Estimated by a model fitted to DFT

crystal & space group & system & functional & result \\
\hline
ZnTe & - & complex formed by boron replacing zinc and scandium replacing zinc & estimated HSE06 hybrid DFT & pair binding energy (neutral defects, positive means attraction) 0.96 eV \\
Si & - & complex formed by a silicon vacancy and an interstitial nickel atom & ML-estimated HSE06 hybrid DFT & pair binding energy (V$_\text{Si}^{×}$ + Ni$_\text{i}^{×}$ → (V$_\text{Si}$-Ni$_\text{i}$)$^{×}$, positive means attraction) 1.33 eV \\
rhombohedral AlLaO$_3$ & - & complex formed by sodium replacing aluminum and niobium replacing lanthanum & ML-predicted HSE06 hybrid DFT & pair binding energy (Na$_\text{Al}^{•}$ + Nb$_\text{La}^{••}$ → (Na$_\text{Al}$-Nb$_\text{La}$)$^{•••}$, positive means attraction) 0.42 eV \\
3C-SiC & - & complex formed by chromium replacing silicon and oxygen replacing carbon & estimated HSE06 hybrid DFT & pair binding energy (Cr$_\text{Si}^{×}$ + O$_\text{C}^{•}$ → (Cr$_\text{Si}$-O$_\text{C}$)$^{•}$, positive means attraction) 1.1 eV \\
β-Ga$_2$O$_3$ & - & complex formed by nitrogen replacing oxygen and tungsten replacing gallium & surrogate HSE06 hybrid DFT & pair binding energy (Fermi level at the host's own trapped hole's level, positive means attraction) -3.25 eV \\
β-Si$_3$N$_4$ & P6$_3$/m, hexagonal & complex formed by calcium replacing silicon and sulfur replacing nitrogen & ML-HSE06 hybrid DFT & pair binding energy (Ca$_\text{Si}$′ + S$_\text{N}^{•}$ → (Ca$_\text{Si}$-S$_\text{N}$)$^{×}$, positive means attraction) 1.44 eV \\
monoclinic ZrHfO$_4$ & Pc, monoclinic & complex formed by boron replacing hafnium and cadmium replacing zirconium, modeled as an ordered alloy & surrogate HSE06 hybrid DFT & pair binding energy (B$_\text{Hf}^{•}$ + Cd$_\text{Zr}^{•}$ → (B$_\text{Hf}$-Cd$_\text{Zr}$)$^{••}$, positive means attraction) 1.29 eV \\
orthorhombic HfO$_2$ & Pca2$_1$, orthorhombic & complex formed by an interstitial chromium atom and an interstitial hydrogen atom & ML-estimated HSE06 hybrid DFT & pair binding energy (E$_F$ at the CBM, positive means attraction) 0.13 eV \\
monoclinic ZrO2 & P21/c & Cl on O's site next to Fe on Zr's site & ML-estimated HSE06 hybrid DFT & pair binding energy (Cl$_\text{O}^{••}$ + Fe$_\text{Zr}^{•}$ → (Cl$_\text{O}$-Fe$_\text{Zr}$)$^{•••}$, positive means attraction) 0.64 eV \\
cubic Y$_2$O$_3$ & Ia-3, cubic & complex formed by barium replacing yttrium and calcium replacing yttrium & ML-predicted HSE06 hybrid DFT & pair binding energy (Ba$_\text{Y}^{×}$ + Ca$_\text{Y}$′ → (Ba$_\text{Y}$-Ca$_\text{Y}$)′, positive means attraction) 0.35 eV \\
θ-Al2O3 & C2/m & Re on Al's site next to interstitial K & ML-predicted HSE06 hybrid DFT & pair binding energy (Re$_\text{Al}$′ + K$_\text{i}^{•}$ → (Re$_\text{Al}$-K$_\text{i}$)$^{×}$, positive means attraction) 0.97 eV \\
tungstenite (WS$_2$) & P6$_3$/mmc, hexagonal & complex formed by bromine replacing sulfur and an interstitial manganese atom & ML-estimated HSE06 hybrid DFT & pair binding energy (Br$_\text{S}^{•}$ + Mn$_\text{i}^{×}$ → (Br$_\text{S}$-Mn$_\text{i}$)$^{•}$, positive means attraction) -0.02 eV \\
GaN & - & complex formed by arsenic replacing gallium and titanium replacing gallium & ML-HSE06 hybrid DFT & pair binding energy (E$_F$ at midgap, positive means attraction) -0.84 eV \\
cubic Cu$_2$O & Pn-3m, cubic & complex formed by hafnium replacing copper and an interstitial hydrogen atom & estimated HSE06 hybrid DFT & pair binding energy (Hf$_\text{Cu}^{•}$ + H$_\text{i}^{•}$ → (Hf$_\text{Cu}$-H$_\text{i}$)$^{••}$, positive means attraction) -0.38 eV \\
diamond (C) & - & complex formed by a substitutional phosphorus atom and an interstitial cobalt atom & surrogate HSE06 hybrid DFT & pair binding energy (P$_\text{C}^{×}$ + Co$_\text{i}$′ → (P$_\text{C}$-Co$_\text{i}$)′, positive means attraction) 1.82 eV \\
AlN & - & complex formed by a nitrogen monovacancy and an interstitial chromium atom & surrogate HSE06 hybrid DFT & pair binding energy (V$_\text{N}^{•}$ + Cr$_\text{i}^{×}$ → (V$_\text{N}$-Cr$_\text{i}$)$^{•}$, positive means attraction) 2.14 eV \\
Ge & - & complex formed by an interstitial chromium atom and an interstitial nickel atom & estimated HSE06 hybrid DFT & pair binding energy (E$_F$ at the VBM, positive means attraction) 0.17 eV \\
2H-MoS2 & P63/mmc & Ti on Mo's site next to interstitial Cu & ML-estimated HSE06 hybrid DFT & pair binding energy (Ti$_\text{Mo}$′′ + Cu$_\text{i}^{•}$ → (Ti$_\text{Mo}$-Cu$_\text{i}$)′, positive means attraction) 1.11 eV \\
wurtzite BeO & - & complex formed by an interstitial copper atom and an interstitial hydrogen atom & estimated HSE06 hybrid DFT & pair binding energy (neutral defects, positive means attraction) 4.49 eV \\
α-quartz SiO$_2$ & P3$_2$21, trigonal & complex formed by iodine replacing oxygen and nitrogen replacing oxygen & surrogate HSE06 hybrid DFT & pair binding energy (E$_F$ at the CBM, positive means attraction) 0.37 eV \\
zinc-blende SiGe & F-43m & Be on Ge's site next to P on Si's site, an ordered alloy & estimated HSE06 hybrid DFT & pair binding energy (Be$_\text{Ge}$′′ + P$_\text{Si}^{•}$ → (Be$_\text{Ge}$-P$_\text{Si}$)′, positive means attraction) 0.92 eV \\
zinc-blende InP & F-43m & Te on P's site next to a vacancy of In & ML-HSE06 hybrid DFT & pair binding energy (Te$_\text{P}^{•}$ + V$_\text{In}$′ → (Te$_\text{P}$-V$_\text{In}$)$^{×}$, positive means attraction) 1.17 eV \\
rutile SnO2 & P42/mnm & Y on Sn's site next to interstitial Cu & ML-HSE06 hybrid DFT & pair binding energy (Y$_\text{Sn}$′ + Cu$_\text{i}^{•}$ → (Y$_\text{Sn}$-Cu$_\text{i}$)$^{×}$, positive means attraction) 0.83 eV \\
monoclinic ZnGaInO$_4$ & P2/m, monoclinic & complex formed by antisite gallium on the zinc sublattice and an interstitial potassium atom, modeled as an ordered alloy & surrogate HSE06 hybrid DFT & pair binding energy (Ga$_\text{Zn}^{•}$ + K$_\text{i}^{•}$ → (Ga$_\text{Zn}$-K$_\text{i}$)$^{••}$, positive means attraction) -0.5 eV \\